A fitted model's guesses.

Al7BN8 (space group Cm), Sn on N's site by ML-HSE06 (remark: further charges may be stable) → (0/-) charge transition level above the VBM 3.35 eV
Cu2MgSiSeS3 (space group Cm), P on Si's site by ML-r²SCAN with HSE06 band edges (remark: further charges may be stable) → (0/-) charge transition level above the VBM 1.76 eV
tuite (TCP), Sr atom occupying a Ca lattice site by ML-r²SCAN with HSE06 band edges (remark: further charges may be stable) → (0/-) charge transition level above the VBM 6.81 eV
monoclinic Ga2S3 (gallium sesquisulfide) (space group #9), Be atom occupying a Ga lattice site by ML-r²SCAN with HSE06 band edges (remark: further charges may be stable) → (0/-) charge transition level above the VBM 0.78 eV
orthorhombic ScGaSr2Se5 (space group #36), Co atom occupying a Ga lattice site by ML-r²SCAN+rVV10 with HSE06 band edges (remark: further charges may be stable) → (0/-) charge transition level above the VBM 0.76 eV
cubic Ni3Cu3VRbTe6 (space group #215), Ni on the vanadium site by ML-r²SCAN with HSE06 band edges (remark: further charges may be stable) → (0/-) charge transition level above the VBM 0.61 eV
rhombohedral Be5CaP4 (space group #160), vacant P site by ML-DD-RSH-CAM (remark: further charges may be stable) → (0/-) charge transition level above the VBM 1.28 eV
hexagonal Ta2Ba4O9 (space group #176), W atom occupying a Ta lattice site by ML-r²SCAN with HSE06 band edges (remark: further charges may be stable) → (0/-) charge transition level above the VBM 4.58 eV
BiScTe3 (space group R3m), B on Bi's site by ML-HSE06 (remark: further charges may be stable) → (0/-) charge transition level above the VBM 0.77 eV
tetragonal In5AsP4 (space group #82), As self-interstitial by ML-r²SCAN with HSE06 band edges (remark: further charges may be stable) → (0/-) charge transition level above the VBM 1.15 eV
hexagonal CuY3AsSe7 (space group #173), Sn atom occupying an As lattice site by ML-r²SCAN with HSE06 band edges (remark: further charges may be stable) → (0/-) charge transition level above the VBM 0.51 eV
monoclinic Sr2Sb2O7 (strontium pyroantimonate) (space group #8), Li atom occupying a Sr lattice site by ML-DD-RSH-CAM (remark: further charges may be stable) → (0/-) charge transition level above the VBM 2.19 eV
rhombohedral SnO2 (stannic oxide) (space group #166), Er atom occupying a Sn lattice site by ML-HSE06 (remark: further charges may be stable; 4f levels left out) → (0/-) charge transition level above the VBM 0.99 eV
Ag2CdSnSeS3 (space group Pc), Cd vacancy by ML-HSE06 (remark: further charges may be stable) → (0/-) charge transition level above the VBM 0.42 eV
monoclinic BaZn2As2O8 (space group #14), K atom occupying a Ba lattice site by ML-r²SCAN with HSE06 band edges (remark: further charges may be stable) → (0/-) charge transition level above the VBM 1.52 eV
SiVPtS3 (space group P212121), Pt on V's site by ML-HSE06 (remark: further charges may be stable) → (0/-) charge transition level above the VBM 0.80 eV
AlN (space group Fm-3m), Cr on Al's site by ML-HSE06 (remark: further charges may be stable) → (0/-) charge transition level above the VBM 3.63 eV
double perovskite InCa2SbO6, C atom occupying a Sb lattice site by ML-HSE06 (remark: further charges may be stable) → (0/-) charge transition level above the VBM 1.50 eV
monoclinic C5H7N5O2S (space group #14), vacant O site by ML-r²SCAN with HSE06 band edges (remark: further charges may be stable) → (0/-) charge transition level above the VBM 3.55 eV
cubic AuCs2CN4 (space group #205), vacant Au site by ML-r²SCAN with HSE06 band edges (remark: further charges may be stable) → (0/-) charge transition level above the VBM 1.47 eV
stillwellite-type LaSiBO5 (space group #144), Co atom occupying a La lattice site by ML-HSE06 (remark: further charges may be stable) → (0/-) charge transition level above the VBM 1.69 eV
P2O5 (space group Pnma), Ta on O's site by ML-r²SCAN+rVV10 with HSE06 band edges (remark: further charges may be stable) → (0/-) charge transition level above the VBM 5.25 eV
TiSn7O16 (space group Immm), Al on Ti's site by ML-HSE06 (remark: further charges may be stable) → (0/-) charge transition level above the VBM 0.59 eV
SrO (space group Fm-3m), C on O's site by ML-HSE06 (remark: further charges may be stable) → (0/-) charge transition level above the VBM 3.38 eV
orthorhombic Li3BS3 (lithium orthothioborate) (space group #62), Fe atom occupying a Li lattice site by ML-HSE06 (remark: further charges may be stable) → (0/-) charge transition level above the VBM 4.04 eV
Sc2SeS2 (space group Immm), Mg on Sc's site by ML-r²SCAN with HSE06 band edges (remark: further charges may be stable) → (0/-) charge transition level above the VBM 0.07 eV
orthorhombic perovskite samarium scandium oxide, vacant O site by ML-DD-RSH-CAM (remark: further charges may be stable; 4f levels left out) → (0/-) charge transition level above the VBM 6.34 eV
trigonal rubidium hexafluorogermanate, vacant F site by ML-r²SCAN with HSE06 band edges (remark: further charges may be stable) → (0/-) charge transition level above the VBM 6.30 eV
scheelite zirconium orthogermanate, Mn atom occupying a Zr lattice site by ML-r²SCAN with HSE06 band edges (remark: further charges may be stable) → (0/-) charge transition level above the VBM 1.96 eV
Mg2P2Se6 (space group R-3), N on Se's site by ML-r²SCAN+rVV10 with HSE06 band edges (remark: further charges may be stable) → (0/-) charge transition level above the VBM 0.51 eV
monoclinic Sr2Ge3O8 (space group #12), Co atom occupying a Sr lattice site by ML-r²SCAN with HSE06 band edges (remark: further charges may be stable) → (0/-) charge transition level above the VBM 4.08 eV
Hg5Al2P6 (space group Pbam), P vacancy by ML-DD-RSH-CAM (remark: further charges may be stable) → (0/-) charge transition level above the VBM 0.62 eV